Predictions of a model fitted to DFT for real and hypothetical materials.

Crystal  Theory  Valence band lineup (CaSnF6 measured from AlInAs2) [eV]
film of R-3 CaSnF6 (01-12) on P-4m2 AlInAs2 (100) [zincblende (110)]  ML-r²SCAN+rVV10 with HSE06 band edges  -6.31